We used a machine-learned model to estimate what the named method would give for every value below; these are not calculations or measurements. Some random noise has been added.

The ML-r2SCAN number for the relaxed adhesion energy (work per area to split the interface, minimized over which surface keeps the impurity) of a film of Mg(0001) on rock salt-type TiN(001) with C impurities at 5.1e14 cm⁻² at the interface (remark: not checked against measurements) is about 0.8 J/m^2.
We report the ML-r2SCAN+rVV10 work of separation after relaxation for a film of Co(0001) on X1 oxyorthosilicate-type La₂SiO₅(100) with H at 0.35 monolayer coverage at the interface (remark: this method failed a lab check: a work of adhesion's change between two substrates) as about 0.76 J/m^2.
The relaxed film-substrate work of separation obtained with ML-r2SCAN for Cu(001) on rutile-type MgF₂(110) with N at a coverage of 0.31 ML trapped beneath the film (remark: not checked against measurements) is 0.25 J/m^2.
The table lists the ML-r2SCAN work of separation after relaxation for the Cu(001)/shcherbinaite-type V₂O₅(001) interface with 3.3 atoms/nm² of B (remark: not checked against measurements) as 1.0 J/m^2.
Entry for the As-on-Si substitution at the Si(001) face beneath a layer of TaC (remark: an idealized interface): ML-r2SCAN best-site segregation energy = about -1.0 eV.
Our ML-r2SCAN estimate of the relaxed film-substrate work of separation for W(110) bonded to cubic perovskite-type SrMoO₃(110) with P at 4.5 atoms per nm² in between (remark: not checked against measurements) is 0.7 J/m^2.
Note on a pair made of a chlorine substitutional on tellurium and sulfur in an interstitial position in zinc telluride: pair binding energy for neutral pair from neutral constituents (energy released on pairing) with ML-HSE06 is about 2.2 eV.
The solute segregation energy (energy with the dopant at its preferred interface site less that with it in the semiconductor) obtained with ML-r2SCAN for a single S interstitial at the buried interface of Pt₂Si-covered SiGe(110) (remark: an idealized interface) is -1.59 eV.
